Surrogate-model predictions

Formula	Space group	System	Method	Result
m-zirconium dioxide	-	defect pair of a Mg-on-Zr substitution and the N interstitial	surrogate HSE06	complex binding energy (> 0 is attractive) for (Mg_{Zr}-N_{i})[-] from Mg_{Zr}[2-] + N_{i}[+] 1.26 eV
low quartz (silicon dioxide)	-	defect pair of the H interstitial and the vanadium interstitial	ML-estimated HSE06	complex binding energy (> 0 is attractive) for (H_{i}-vanadium_{i})[0] from H_{i}[-] + vanadium_{i}[+] 2.47 eV
InGaZnO4 (IGZO)	P2/m	defect pair of a Hf-on-Ga substitution and a Mg-on-Ga substitution, ordered mixed crystal	estimated HSE06	complex binding energy (> 0 is attractive) for neutral pair from neutral constituents 3.07 eV
cubic diamond (carbon)	-	defect pair of a substitutional N dopant and the Co interstitial	ML-HSE06	complex binding energy (> 0 is attractive) for Fermi level in the middle of the gap 0.75 eV
2H-WSe2	P63/mmc	Sr on W's site next to interstitial Fe	estimated HSE06	complex binding energy (> 0 is attractive) for (Sr_{W}-Fe_{i})[2-] from Sr_{W}[3-] + Fe_{i}[+] 1.57 eV
wurtzite aluminum nitride	P63mc	defect pair of a Fe-on-Al substitution and a Mn-on-Al substitution	ML-predicted HSE06	complex binding energy (> 0 is attractive) for (Fe_{Al}-Mn_{Al})[-] from Fe_{Al}[0] + Mn_{Al}[-] 0.29 eV
diamond-cubic germanium	-	defect pair of a substitutional Zn dopant and the Li interstitial	estimated HSE06	complex binding energy (> 0 is attractive) for (Zn_{Ge}-Li_{i})[-] from Zn_{Ge}[2-] + Li_{i}[+] 0.71 eV
monoclinic hafnia	-	defect pair of a P-on-O substitution and a Si-on-Hf substitution	estimated HSE06	complex binding energy (> 0 is attractive) for Fermi level in the middle of the gap 1.79 eV
beta-silicon nitride	-	defect pair of a La-on-Si substitution and a Mg-on-Si substitution	surrogate HSE06	complex binding energy (> 0 is attractive) for Fermi level at the conduction band minimum -1.05 eV
sinoite (disilicon dinitride oxide)	-	defect pair of an I-on-N substitution and Si on the N site	estimated HSE06	complex binding energy (> 0 is attractive) for (I_{N}-Si_{N})[-] from I_{N}[0] + Si_{N}[-] 0.62 eV
rhombohedral perovskite LAO	-	defect pair of an As-on-Al substitution and a Sr-on-La substitution	surrogate HSE06	complex binding energy (> 0 is attractive) for Fermi level at the conduction band minimum -0.21 eV
4H-silicon carbide	-	defect pair of a Ge-on-Si substitution and a Na-on-C substitution	ML-estimated HSE06	complex binding energy (> 0 is attractive) for (Ge_{Si}-Na_{C})[-] from Ge_{Si}[0] + Na_{C}[-] 0.4 eV
zinc-blende ZnS	-	defect pair of a Be-on-Zn substitution and a Ca-on-Zn substitution	ML-estimated HSE06	complex binding energy (> 0 is attractive) for neutral pair from neutral constituents 0.19 eV
α-aluminum oxide	R-3c	defect pair of a Cl-on-O substitution and a Na-on-Al substitution	ML-HSE06	complex binding energy (> 0 is attractive) for Fermi level in the middle of the gap 1.58 eV
ZB gallium(III) arsenide	-	defect pair of a Ta-on-Ga substitution and the K interstitial	ML-predicted HSE06	complex binding energy (> 0 is attractive) for neutral pair from neutral constituents 0.24 eV
β-gallium(III) oxide	C2/m	defect pair of an In-on-Ga substitution and a Zn-on-Ga substitution	ML-estimated HSE06	complex binding energy (> 0 is attractive) for (In_{Ga}-Zn_{Ga})[-] from In_{Ga}[0] + Zn_{Ga}[-] 0.02 eV